Estimates, from a fitted model

For each compound: ML-estimated zero-frequency dielectric constant; ML-estimated Debye temperature Θ_D [K]; ML-estimated ΔH_f [eV/atom]
ZrMgSb2O8 is 14.6 574 -2.4
Sr0.95Ca0.05Pr2O4 is 25.2 377 -3.5
LaFe0.95Sc0.05O3 is 31.6 469 -2.9
DySI3O2 is 7.9 138 -1.5
ErBa3I3O12 is 11.2 252 -2.0
InSr3As3 is 15.8 239 -1.1
BaB4P2O12 is 6.1 504 -2.8
Nb2Ba5P2O15 is 13.9 339 -3.2